Q: What does ML-r²SCAN+rVV10 with HSE06 band edges give for Pnma YScO3(100) on C2/m AlNbO4(20-1)?
A: The valence band offset ΔE_v (positive if lower in the substrate) is -0.2 eV.

Q: What does ML-r²SCAN+rVV10 with HSE06 band edges give for a B (01-12)/SnO2 (110) stack?
A: The valence band offset ΔE_v (positive if lower in the substrate) is 3.0 eV.

Q: What does ML-r²SCAN+rVV10 with HSE06 band edges give for a BaTiSi3O9 (0001)/PbI2 (0001) [4H polytype] stack?
A: The valence band offset ΔE_v (positive if lower in the substrate) is -1.7 eV.

Task: estimate the ML-r²SCAN+rVV10 with HSE06 band edges result for a KPrO2 (10-14)/SnO2 (100) stack (remark: 4f levels left out).
Answer: valence band offset ΔE_v (positive if lower in the substrate) 2.4 eV

Q: What does ML-r²SCAN+rVV10 with HSE06 band edges give for a NdScO3 (001)/CaGeO3 (001) (Pnma) stack (remark: 4f levels left out)?
A: The valence band offset ΔE_v (positive if lower in the substrate) is 0.5 eV.

Q: What does ML-r²SCAN+rVV10 with HSE06 band edges give for P63/mmc InSe(0001) on P42/mnm SnO2(110)?
A: The valence band offset ΔE_v (positive if lower in the substrate) is 2.9 eV.

Task: estimate the ML-r²SCAN+rVV10 with HSE06 band edges result for a BaTe2 (101)/Si (100) stack, lattice match 2.
Answer: valence band offset ΔE_v (positive if lower in the substrate) 0.1 eV

Q: What does ML-r²SCAN+rVV10 with HSE06 band edges give for a GdTaO4 (11-1)/SrBi2Ta2O9 (100) stack (remark: 4f levels left out)?
A: The valence band offset ΔE_v (positive if lower in the substrate) is -0.2 eV.

Q: What does ML-r²SCAN+rVV10 with HSE06 band edges give for a cubic CdSe (110)/GaAs (110) stack?
A: The valence band offset ΔE_v (positive if lower in the substrate) is -1.0 eV.

Q: What does ML-r²SCAN+rVV10 with HSE06 band edges give for a CaO (100)/SrAgP (10-14) stack?
A: The valence band offset ΔE_v (positive if lower in the substrate) is -3.3 eV.

Task: estimate the ML-r²SCAN+rVV10 with HSE06 band edges result for a Ba2SnO4 (001)/Li2Te (111) stack.
Answer: valence band offset ΔE_v (positive if lower in the substrate) -1.7 eV

Task: estimate the ML-r²SCAN+rVV10 with HSE06 band edges result for Fm-3m KBr(100) on Imma Zn2SnO4(001) [spinel (100)].
Answer: valence band offset ΔE_v (positive if lower in the substrate) -0.5 eV